Values estimated by a neural network for known or invented materials (not calculations).

When K on Ba's site in BaAgZnF6 (C2) (in the growth that favours it most) is calculated with ML-r2SCAN with HSE06 band edges (remark: further charges may be stable), the E_form (EF at midgap) is 0.65 eV.
We ran ML-r2SCAN with HSE06 band edges on a Nb substitutional on Mo in CaMoO4 (calcium molybdenum oxide) (I4_1/a) (at the chemical potential limit most favorable to the defect) (remark: further charges may be stable) and found that its E_form (EF at midgap) is 1.43 eV.
We ran an ML model of the study of a defect (r2SCAN, against HSE06's band edges) on a C substitutional on N in zinc gallium tantalum nitride Zn2GaTaN4 (Pbca) (remark: further charges may be stable) and found that its defect formation energy E_f (EF at midgap, most favorable chemical potentials) is 2.26 eV.
We ran ML-r2SCAN+rVV10 with HSE06 band edges on interstitial Cl in Cs2NaErCl6 (Fm-3m) (in the growth that favours it most) (remark: further charges may be stable) and found that its E_form (EF at midgap) is 0.99 eV.